compound & symmetry & system & functional & remark & result \\
\hline
tetragonal Pb$_{3}$O$_{4}$ & - & H interstitial defect (H$_{\mathrm{i}}$) & an ML model of the study of a defect (r2SCAN, against HSE06's band edges) & further charges may be stable & defect formation energy at mid-gap under the most favorable growth conditions 0.5 eV \\
rhombohedral IrSc$_{3}$O$_{6}$ & R-3 & H interstitial defect (H$_{\mathrm{i}}$) & an ML model of the study of a defect (r2SCAN, against HSE06's band edges) & further charges may be stable & defect formation energy at mid-gap under the most favorable growth conditions 2.0 eV \\
rhombohedral VK$_{3}$Te$_{3}$S & R3m & S monovacancy (v$_{\mathrm{S}}$), under the most favorable growth conditions for the defect & ML-r2SCAN+rVV10 with HSE06 band edges & further charges may be stable & formation energy with the Fermi level at midgap 1.4 eV \\
orthorhombic SnAs$_{4}$Ru$_{2}$ & Iba2 & B interstitial defect (B$_{\mathrm{i}}$) & an ML model of the study of a defect (r2SCAN, against HSE06's band edges) & further charges may be stable & defect formation energy at mid-gap under the most favorable growth conditions 2.8 eV \\
trigonal Ga$_{3}$In$_{2}$La$_{2}$N$_{7}$ & P3m1 & In self-interstitial (In$_{\mathrm{i}}$), under the most favorable growth conditions for the defect & ML-r2SCAN with HSE06 band edges & further charges may be stable & formation energy with the Fermi level at midgap 2.5 eV \\
monoclinic ScVO$_{8}$Se$_{2}$ & P2$_{1}$/c & Sb dopant on a vanadium site (Sb$_{\mathrm{V}}$), under the most favorable growth conditions for the defect & ML-r2SCAN with HSE06 band edges & further charges may be stable & formation energy with the Fermi level at midgap 1.2 eV \\
orthorhombic ordered CdSe$_{0.75}$S$_{0.25}$ & Pmn2$_{1}$ & F interstitial defect (F$_{\mathrm{i}}$) & an ML model of the study of a defect (r2SCAN, against HSE06's band edges) & further charges may be stable & defect formation energy at mid-gap under the most favorable growth conditions 0.9 eV \\
orthorhombic PdK$_{2}$S$_{2}$ & Immm & H interstitial defect (H$_{\mathrm{i}}$), under the most favorable growth conditions for the defect & ML-r2SCAN+rVV10 with HSE06 band edges & further charges may be stable & formation energy with the Fermi level at midgap 1.6 eV \\
cubic In$_{2}$ZnSe$_{4}$ & Fd-3m & N dopant on a Se site (N$_{\mathrm{Se}}$), under the most favorable growth conditions for the defect & ML-r2SCAN with HSE06 band edges & further charges may be stable & formation energy with the Fermi level at midgap 3.0 eV \\
PdIr2S4 & P21/c & S vacancy, in the growth that favours it most & ML-r2SCAN+rVV10 with HSE06 band edges & further charges may be stable & formation energy with the Fermi level at midgap 2.1 eV \\
cubic PtScP & F-43m & N dopant on a P site (N$_{\mathrm{P}}$), under the most favorable growth conditions for the defect & ML-r2SCAN with HSE06 band edges & further charges may be stable & formation energy with the Fermi level at midgap 4.1 eV \\
tetragonal BeMgSe$_{2}$ & I-42d & H interstitial defect (H$_{\mathrm{i}}$), under the most favorable growth conditions for the defect & ML-r2SCAN with HSE06 band edges & further charges may be stable & formation energy with the Fermi level at midgap 2.0 eV \\
monoclinic Sc$_{2}$Si$_{2}$O$_{7}$ & P2$_{1}$/c & Na interstitial defect (Na$_{\mathrm{i}}$) & an ML model of the study of a defect (r2SCAN, against HSE06's band edges, with one trapped carrier's self-interaction removed) & further charges may be stable & defect formation energy at mid-gap under the most favorable growth conditions 1.0 eV \\
tetragonal AlGaCuAgS$_{4}$ & I-4 & P dopant on a S site (P$_{\mathrm{S}}$) & an ML model of the study of a defect (r2SCAN+rVV10, against HSE06's band edges) & further charges may be stable & defect formation energy at mid-gap under the most favorable growth conditions 1.0 eV \\
La3SnO6 & R-3 & interstitial Al & an ML model of the study of a defect (r2SCAN, against HSE06's band edges) & further charges may be stable & defect formation energy at mid-gap under the most favorable growth conditions 3.4 eV \\
cubic PtTiGe & F-43m & N dopant on a Ge site (N$_{\mathrm{Ge}}$), under the most favorable growth conditions for the defect & ML-r2SCAN with HSE06 band edges & further charges may be stable & formation energy with the Fermi level at midgap 5.6 eV \\
tetragonal SnZnCu$_{2}$Se$_{4}$ & I-4 & Sb dopant on a Sn site (Sb$_{\mathrm{Sn}}$), under the most favorable growth conditions for the defect & ML-r2SCAN with HSE06 band edges & further charges may be stable & formation energy with the Fermi level at midgap 0.7 eV \\
tetragonal ordered ZnTe$_{0.8}$S$_{0.2}$ & I-4 & Na interstitial defect (Na$_{\mathrm{i}}$) & an ML model of the study of a defect (r2SCAN+rVV10, against HSE06's band edges) & further charges may be stable & defect formation energy at mid-gap under the most favorable growth conditions 1.0 eV \\
Ca4Ta2O9 & P-3c1 & interstitial Li & an ML model of the study of a defect (r2SCAN, against HSE06's band edges) & further charges may be stable & defect formation energy at mid-gap under the most favorable growth conditions -0.5 eV \\
hexagonal MgTe & P6$_{3}$/mmc & Si dopant on a Mg site (Si$_{\mathrm{Mg}}$), under the most favorable growth conditions for the defect & ML-r2SCAN+rVV10 with HSE06 band edges & further charges may be stable & formation energy with the Fermi level at midgap 1.1 eV \\
ZnAl2GeN4 & I-42m & Mn on Ge's site & an ML model of the study of a defect (r2SCAN, against HSE06's band edges) & further charges may be stable & defect formation energy at mid-gap under the most favorable growth conditions 1.7 eV \\
orthorhombic Ta$_{2}$Ba$_{2}$O$_{7}$ & Cmcm & Mg interstitial defect (Mg$_{\mathrm{i}}$) & an ML model of the study of a defect (r2SCAN, against HSE06's band edges) & further charges may be stable & defect formation energy at mid-gap under the most favorable growth conditions -2.5 eV \\
RbAgSe4 & P212121 & Dy on Se's site, in the growth that favours it most & ML-r2SCAN+rVV10 with HSE06 band edges & further charges may be stable & formation energy with the Fermi level at midgap 2.9 eV \\
rhombohedral NbLiO$_{3}$ & R-3 & Cl dopant on an O site (Cl$_{\mathrm{O}}$), under the most favorable growth conditions for the defect & ML-r2SCAN with HSE06 band edges & further charges may be stable & formation energy with the Fermi level at midgap 0.8 eV \\
tetragonal InZn$_{2}$CuS$_{4}$ & I-42m & F dopant on a S site (F$_{\mathrm{S}}$), under the most favorable growth conditions for the defect & ML-r2SCAN with HSE06 band edges & further charges may be stable & formation energy with the Fermi level at midgap 1.2 eV \\
orthorhombic Zn$_{4}$Be$_{2}$PoGe$_{2}$O$_{12}$ & Pnma & Zn self-interstitial (Zn$_{\mathrm{i}}$), under the most favorable growth conditions for the defect & ML-r2SCAN with HSE06 band edges & further charges may be stable & formation energy with the Fermi level at midgap 2.6 eV \\
Bi2O2(SO3) & Aem2 & interstitial H, in the growth that favours it most & ML-r2SCAN+rVV10 with HSE06 band edges & further charges may be stable & formation energy with the Fermi level at midgap 0.6 eV \\
monoclinic Ag$_{2}$CuMg$_{3}$As$_{3}$O$_{12}$ & P2$_{1}$/c & Si dopant on an As site (Si$_{\mathrm{As}}$) & an ML model of the study of a defect (r2SCAN, against HSE06's band edges, with one trapped carrier's self-interaction removed) & further charges may be stable & defect formation energy at mid-gap under the most favorable growth conditions 0.4 eV \\
orthorhombic Ga$_{2}$SrSe$_{2}$S$_{2}$ & Fddd & Se monovacancy (V$_{\mathrm{Se}}$), under the most favorable growth conditions for the defect & ML-r2SCAN+rVV10 with HSE06 band edges & further charges may be stable & formation energy with the Fermi level at midgap 2.0 eV \\
monoclinic InBeSiN$_{3}$ & Cc & O dopant on a N site (O$_{\mathrm{N}}$), under the most favorable growth conditions for the defect & ML-r2SCAN with HSE06 band edges & further charges may be stable & formation energy with the Fermi level at midgap 0.6 eV \\
orthorhombic GaMg$_{2}$PN$_{4}$ & Pmn2$_{1}$ & Sc dopant on a Mg site (Sc$_{\mathrm{Mg}}$), under the most favorable growth conditions for the defect & ML-r2SCAN with HSE06 band edges & further charges may be stable & formation energy with the Fermi level at midgap 0.9 eV \\
monoclinic ordered SiSe$_{0.5}$S$_{1.5}$ & Cm & As dopant on a Si site (As$_{\mathrm{Si}}$), under the most favorable growth conditions for the defect & ML-r2SCAN+rVV10 with HSE06 band edges & further charges may be stable & formation energy with the Fermi level at midgap 1.4 eV \\